# Output of a DFT surrogate for real and hypothetical materials

We ran ML-r2SCAN meta-GGA on tetragonal Y2Hf2NbAlRuC3 in P-42m and found that its predicted energy gap is 0.00 eV.
We ran ML-r2SCAN meta-GGA on tetragonal BaV4Cu8 in I4/mmm and found that its predicted energy gap is 0.00 eV.